monoclinic Na3Mn2PaTe6 in C2/m
functional: ML-r2SCAN+rVV10
formation energy from the elements: -0.95 eV per atom

cubic Dy3Ag3As4 (110) surface in I-43d
functional: ML-DFT (r2SCAN)
surface formation energy: 0.99 J/m²

monoclinic Mg6Co3Si16Rh3 in C2/m
functional: ML-DFT (r2SCAN)
predicted VBM–CBM gap: 0.00 eV

orthorhombic NiPd14Te (013) surface in Amm2
functional: ML-DFT (r2SCAN)
work function: 4.92 eV